Q: What does ML-DFT (r2SCAN) give for rhombohedral MgLa2SnO6 in R-3, #148?
A: The Debye temperature is 472 K.

Q: What does ML-r²SCAN+U give for monoclinic MgBeP4O12 in C2/c, #15?
A: The widest phonon gap is 91 cm-1.

Task: estimate the ML-DFT (r2SCAN) result for orthorhombic LaY2Ge2 in Cmcm, #63.
Answer: permittivity at 633 nm (ε1) 7

Q: What does ML-r²SCAN+rVV10 give for rhodium(111) on top of rhenium diboride (11−20)?
A: The spacing is 1.9 Å.

Task: estimate the ML-DFT (r2SCAN) result for CoNiBe2 in P1.
Answer: magnetic moment 0.00 μB/atom

Task: estimate the ML-r²SCAN+rVV10 result for a-(Al2O3)0.61(ZrO2)0.305(Nb2O5)0.085 (remark: a learned potential made the glass).
Answer: mean coordination of the cations 5.1

Task: estimate the ML-DFT (r2SCAN) result for orthorhombic CrTb3B2 in Fmm2, #42.
Answer: absorption of a small sphere in water (400 to 700 nm) 18 μm²/μm³

Task: estimate the ML-r²SCAN+rVV10 result for rhombohedral Ba3Ti2Se6 in R-3c, #167.
Answer: elastic constant (C33) 95 GPa

Q: What does ML-DFT (r2SCAN) give for orthorhombic Mg3Zn2GeSb2As in Pmm2, #25?
A: The reflectance (650 nm) is 41 %.

Q: What does ML-r²SCAN with HSE06 band edges give for a ZrOs2/germanium(111) stack (remark: this method failed a lab check)?
A: The hole barrier is 0.2 eV.

Task: estimate the ML-r²SCAN+rVV10 result for trigonal Fr3Ag2PtBr9 in P-3m1, #164.
Answer: reflectance (550 nm) 18 %

Task: estimate the ML-DFT (r2SCAN) result for Y5ScFe5Ag5 in Pm.
Answer: width of hyperbolic range 0.00 eV